Surrogate-model predictions

formula	theory	remark	result
hexagonal Co(10$\bar{1}$1) on top of TiSe(10$\bar{1}$0)	ML-predicted r²SCAN+rVV10	-	work per unit area to separate the interface into two free surfaces 2.75 J/m²
GeSe(100) on top of MgBr$_{2}$(0001)	ML-predicted r²SCAN+rVV10	-	work per unit area to separate the interface into two free surfaces 0.23 J/m²
PtSi(100) on top of InGaN$_{2}$(100) [wurtzite (11-20)]	ML-predicted r²SCAN+rVV10	this method failed a lab check: work of separation	work per unit area to separate the interface into two free surfaces 2.56 J/m²
TaNi$_{2}$(001) on top of Ti$_{5}$Si$_{3}$(0001)	ML-predicted r²SCAN+rVV10	-	work per unit area to separate the interface into two free surfaces 4.07 J/m²
Li$_{2}$S(110) on top of InSb(110)	ML-predicted r²SCAN+rVV10	-	work per unit area to separate the interface into two free surfaces 0.27 J/m²
KPrO$_{2}$(10$\bar{1}$4) on top of tetragonal ZrO$_{2}$(100)	ML-predicted r²SCAN+rVV10	-	work per unit area to separate the interface into two free surfaces 1.52 J/m²
V(110) on top of Zr-terminated ZrB$_{2}$(0001)	ML-predicted r²SCAN+rVV10	this method has passed no lab check, and failed one on pairs that react	reversible work per unit area to separate the interface into two free surfaces 4.44 J/m²
In(101) on TiAl-ended Ti3AlC(111) (antiperovskite structure)	ML-predicted r²SCAN+rVV10	this method has passed no lab check, and failed one on pairs that react	reversible work per unit area to separate the interface into two free surfaces 2.5 J/m²
Zr$_{5}$Al$_{3}$C(0001) on top of YGa$_{2}$(11$\bar{2}$0)	ML-predicted r²SCAN+rVV10	-	work per unit area to separate the interface into two free surfaces 3.03 J/m²
P4/mmm CuAu(110) on P4/nmm AgLaOS(001)	ML-predicted r²SCAN+rVV10	this method failed a lab check: work of separation	work per unit area to separate the interface into two free surfaces 1.66 J/m²
Ac(111) on top of NbAs(103)	ML-predicted r²SCAN+rVV10	-	work per unit area to separate the interface into two free surfaces 2.39 J/m²
MnGa(001) on top of IrO$_{2}$(110)	ML-predicted r²SCAN+rVV10	-	work per unit area to separate the interface into two free surfaces 4.23 J/m²
TaN(11$\bar{2}$0) (P$\bar{6}$m2) on top of LiTl(110)	ML-predicted r²SCAN+rVV10	-	work per unit area to separate the interface into two free surfaces 2.46 J/m²
Ti$_{2}$O$_{3}$(01$\bar{1}$2) on top of HfB$_{2}$(11$\bar{2}$0)	ML-predicted r²SCAN+rVV10	-	work per unit area to separate the interface into two free surfaces 2.6 J/m²
ZrNi$_{3}$(10$\bar{1}$1) on top of MnPS$_{3}$(001)	ML-predicted r²SCAN+rVV10	this method failed a lab check: work of separation	work per unit area to separate the interface into two free surfaces 2.14 J/m²
Fd-3m MgAl2O4(110) on Pm-3m UO3(110)	ML-predicted r²SCAN+rVV10	-	work per unit area to separate the interface into two free surfaces 2.17 J/m²
CuS$_{2}$(110) on top of ScPt$_{3}$(100)	ML-predicted r²SCAN+rVV10	-	work per unit area to separate the interface into two free surfaces 2.88 J/m²
AgScO$_{2}$(11$\bar{2}$0) on top of MgF$_{2}$(100)	ML-predicted r²SCAN+rVV10	-	work per unit area to separate the interface into two free surfaces 0.89 J/m²
Nb$_{3}$Si(100) on top of Nb$_{3}$Te(100)	ML-predicted r²SCAN+rVV10	-	work per unit area to separate the interface into two free surfaces 4.63 J/m²
SmRh(111) on top of TaS$_{2}$(0001)	ML-predicted r²SCAN+rVV10	-	work per unit area to separate the interface into two free surfaces 2.49 J/m²
Ir(111) on top of B-terminated MgB$_{2}$(10$\bar{1}$4)	ML-predicted r²SCAN+rVV10	this method has passed no lab check, and failed one on pairs that react	reversible work per unit area to separate the interface into two free surfaces 3.61 J/m²
NbIr$_{3}$(110) on top of NbRu(101)	ML-predicted r²SCAN+rVV10	-	work per unit area to separate the interface into two free surfaces 5.63 J/m²
Cu(100) on top of LaCuOS(001)	ML-predicted r²SCAN+rVV10	this method failed a lab check: work of separation	work per unit area to separate the interface into two free surfaces 1.89 J/m²
Sb(0001) on top of RbSmO$_{2}$(0001)	ML-predicted r²SCAN+rVV10	this method failed a lab check: work of separation	work per unit area to separate the interface into two free surfaces 0.27 J/m²
Fm-3m Ir2P(111) on Ibam Ba2ZnBi2(110)	ML-predicted r²SCAN+rVV10	this method failed a lab check: work of separation	work per unit area to separate the interface into two free surfaces 1.65 J/m²
NdPt$_{2}$(110) on top of YGe(010)	ML-predicted r²SCAN+rVV10	-	work per unit area to separate the interface into two free surfaces 2.91 J/m²
HoHg(110) on top of YTaO$_{4}$(001)	ML-predicted r²SCAN+rVV10	this method failed a lab check: work of separation	work per unit area to separate the interface into two free surfaces 1.68 J/m²
Fm-3m Ir2P(110) on P4132 Mo3Al2C(110)	ML-predicted r²SCAN+rVV10	-	work per unit area to separate the interface into two free surfaces 4.26 J/m²
hexagonal Co(0001) on top of AgScO$_{2}$(0001)	ML-predicted r²SCAN+rVV10	this method failed a lab check: work of separation	work per unit area to separate the interface into two free surfaces 1.81 J/m²
Fd-3m Fe3O4(100) on Pnma SrNbO3(010)	ML-predicted r²SCAN+rVV10	-	work per unit area to separate the interface into two free surfaces 2.74 J/m²
Pt$_{2}$Ge$_{3}$(001) on top of KHoS$_{2}$(0001)	ML-predicted r²SCAN+rVV10	this method failed a lab check: work of separation	work per unit area to separate the interface into two free surfaces 0.33 J/m²
PtTe$_{2}$(0001) on top of Pt(111)	ML-predicted r²SCAN+rVV10	-	work per unit area to separate the interface into two free surfaces 2.03 J/m²